{"formula": "trigonal IrMnF6", "sg": "P-31c", "case": "(11-24) face, from the bulk band edges", "xc": "ML-DFT (r2SCAN)", "ionization energy [eV]": 7.07}
{"formula": "orthorhombic BiMg2O6As", "sg": "Cmcm", "case": "(221) face, from the bulk band edges", "xc": "ML-hybrid DFT (HSE06)", "ionization energy [eV]": 7.92}
{"formula": "orthorhombic GeVO4", "sg": "Cmmm", "case": "(010) face, from the bulk band edges", "xc": "ML-r2SCAN+U", "ionization energy [eV]": 6.90}
{"formula": "triclinic SnLi2Cs2O4", "sg": "P-1", "case": "(101) face, from the bulk band edges", "xc": "ML-DFT (r2SCAN)", "ionization energy [eV]": 3.95}
{"formula": "triclinic Fe2Ba3O5", "sg": "P1", "case": "(010) face, from the bulk band edges", "xc": "ML-r2SCAN+U", "ionization energy [eV]": 2.48}
{"formula": "monoclinic NiYCaF7", "sg": "P21", "case": "(10-1) face, from the bulk band edges", "xc": "ML-DFT (r2SCAN)", "ionization energy [eV]": 7.60}
{"formula": "triclinic BaCo2P2O8", "sg": "P-1", "case": "(010) face, from the bulk band edges", "xc": "ML-hybrid DFT (HSE06)", "ionization energy [eV]": 6.93}
{"formula": "tetragonal titanium(IV) oxide", "sg": "P43212", "case": "(100) face, from the bulk band edges", "xc": "ML-DFT (r2SCAN)", "ionization energy [eV]": 7.99}
{"formula": "rhombohedral Rb2PbTe2O8", "sg": "R-3m", "case": "(10-11) face, from the bulk band edges", "xc": "ML-DFT (r2SCAN)", "ionization energy [eV]": 5.59}
{"formula": "rhombohedral Ca3As2O8", "sg": "R-3m", "case": "(10-14) face, from the bulk band edges", "xc": "ML-DFT (r2SCAN)", "ionization energy [eV]": 7.40}
{"formula": "Sc2(SeO4)3", "sg": "R-3c", "case": "(01-12) surface, from the bulk band edges", "xc": "ML-hybrid DFT (HSE06)", "ionization energy [eV]": 9.89}
{"formula": "monoclinic RbSbO2", "sg": "C2/c", "case": "(11-1) face, from the bulk band edges", "xc": "ML-hybrid DFT (HSE06)", "ionization energy [eV]": 4.67}
{"formula": "cubic TiBi12O20", "sg": "I23", "case": "(110) face, from the bulk band edges", "xc": "ML-hybrid DFT (HSE06)", "ionization energy [eV]": 6.08}
{"formula": "Mg3PtO2(BO3)2", "sg": "R3m", "case": "(0001) surface, from the bulk band edges", "xc": "ML-DFT (r2SCAN)", "ionization energy [eV]": 7.13}
{"formula": "monoclinic barium orthothiosilicate", "sg": "P21/c", "case": "(100) face, from the bulk band edges", "xc": "ML-r2SCAN+rVV10", "ionization energy [eV]": 5.17}
{"formula": "orthorhombic MnCl2·H2O", "sg": "Pnma", "case": "(100) face, from the bulk band edges", "xc": "ML-hybrid DFT (HSE06)", "ionization energy [eV]": 7.49}
{"formula": "hexagonal Sn4Sr5Na6", "sg": "P63/mmc", "case": "(0001) face, from the bulk band edges", "xc": "ML-hybrid DFT (HSE06)", "ionization energy [eV]": 2.45}
{"formula": "tetragonal yttrium selenide fluoride", "sg": "P4/nmm", "case": "(001) face, from the bulk band edges", "xc": "ML-DFT (r2SCAN)", "ionization energy [eV]": 6.60}
{"formula": "LiZnSb", "sg": "P63/mmc", "case": "(10-11) surface, from the bulk band edges", "xc": "ML-DFT (r2SCAN)", "ionization energy [eV]": 3.64}
{"formula": "monoclinic YTe2", "sg": "C2/m", "case": "(010) face, from the bulk band edges", "xc": "ML-r2SCAN+rVV10", "ionization energy [eV]": 4.86}
{"formula": "monoclinic Li4SO5", "sg": "C2/c", "case": "(100) face, from the bulk band edges", "xc": "ML-DFT (r2SCAN)", "ionization energy [eV]": 5.84}
{"formula": "monoclinic TiGe2O6", "sg": "C2/c", "case": "(110) face, from the bulk band edges", "xc": "ML-hybrid DFT (HSE06)", "ionization energy [eV]": 8.77}
{"formula": "orthorhombic AlBaH5", "sg": "Pnma", "case": "(001) face, from the bulk band edges", "xc": "ML-DFT (r2SCAN)", "ionization energy [eV]": 5.08}
{"formula": "BaTbAgS3", "sg": "C2/m", "case": "(20-1) surface, from the bulk band edges", "xc": "ML-hybrid DFT (HSE06)", "remark": "4f levels left out", "ionization energy [eV]": 5.12}